Estimates, from a fitted model

Keep in mind that the ML-estimated microhardness of C13N2 is 58 GPa.
As for ZnBr2O6, its ML-estimated Vickers hardness H_V is 246 HV.